| formula | method | remark | Schottky barrier height for electrons [eV] |
|---|---|---|---|
| LaCuOS(001) contacted by YGe(010) | ML-r2SCAN+rVV10 with HSE06 band edges | this method failed a lab check | 1.20 |